Estimated by a model fitted to DFT

* ferroelectric orthorhombic HfO2, nearest-neighbor pair of Na substituting for Hf and Al replacing a Hf atom: estimated HSE06 (remark: shallow levels aren't counted) energy of the 0/-1 transition below the conduction band bottom 5.03 eV